Values estimated by a neural network for known or invented materials

ML-r²SCAN+rVV10 with HSE06 band edges run on ordered MgGa1.875Al0.125SiAs4 (I-4), arsenic-site vacancy, in the growth limit that most favours this defect (remark: further charges may be stable) finished: defect formation enthalpy with the Fermi energy at midgap = 2.58 eV
ML-r²SCAN+rVV10 run on (10-1)-oriented RbLi2(OH)3 surface (P21/m), from the bulk band edges finished: ionization potential (IP) = 4.72 eV
ML-DFT-r2SCAN run on (001)-oriented Zr2AlSi surface (Amm2) finished: surface energy γ = 1.86 J m⁻²
ML-DFT-HSE06 run on CuNb3O8 (P21/c), chromium on the copper site (remark: further charges may be stable) finished: transition level ε(+1/0) measured from the VBM = 1.34 eV